Note: every value here is a machine-learned estimate of the named method's result; none was calculated or measured. Some random noise has been added.

The estimated HSE06 value of the binding energy Eb for neutral defects (isolated defects minus complex) for an interstitial palladium atom complexed with an interstitial molybdenum atom in diamond-cubic Ge (Fd-3m, #227) is about 1.1 eV.
Within estimated HSE06, the binding energy (positive if they attract) (between neutral defects) for La on Ge's site next to interstitial Co in diamond-cubic Ge (Fd-3m) comes to 2.1 eV.
The estimated HSE06 result for the stepwise interstitial binding energy of the complex formed when a single Mo interstitial joins a complex of one vacancy and three Bi on adjoining lattice sites in diamond cubic Si (Fd-3m) (remark: all defects neutral) is 1.2 eV.
Q: What is the estimated HSE06 binding energy of the complex (neutral defects, > 0 is attractive) for B_Ge–Fe_i in zinc blende Si0.5Ge0.5 (an ordered alloy)? A: 1.0 eV.
Result for C on Ge's site next to interstitial F in zinc-blende SiGe (F-43m, an ordered alloy), estimated HSE06 level, E<sub>b</sub> for neutral defects (energy cost of separating the pair): 0.6 eV.
For the binding energy (positive if they attract) (between neutral defects) for Ru on Ge's site next to interstitial Mn in diamond-cubic Ge (Fd-3m), the estimated HSE06 value is about 1.5 eV.
For the manganese–vacancy pair (V_Si–Mn_Si) in Si, the estimated HSE06 pairing energy (positive = bound) for neutral defects is about 2.2 eV.
For the capture energy (drop in energy on adding one neutral interstitial to the neutral cluster) for an interstitial H atom added to the vacancy-centred Mg3V cluster in diamond-cubic Ge (Fd-3m), the estimated HSE06 value is about 2.35 eV.
We report the estimated HSE06 binding energy (neutral pair from neutral constituents, positive if bound) for an Ag$_\text{i}$-Se$_\text{Si}$ pair in zinc-blende Si$_{0.5}$Ge$_{0.5}$ (atomically ordered alloy) as 0.6 eV.
The table lists the estimated HSE06 pair binding energy (neutral defects, positive means attraction) for the In_Si–Au_i pair in silicon as 0.9 eV.
The estimated HSE06 number for the binding energy (positive if they attract) (between neutral defects) of the complex formed by an aluminum-on-silicon substitution and an interstitial manganese atom (Al(Si)–Mn(i)) in zinc-blende Si0.5Ge0.5 (F-43m, ordered alloy phase) is about 1.4 eV.
